Properties predicted by machine learning for known or invented materials (not calculations)

ML-DFT (r2SCAN) predicts that K3Sb2Cl9 (space group Pnma, #62) has an electronic permittivity by r2SCAN of 3.26.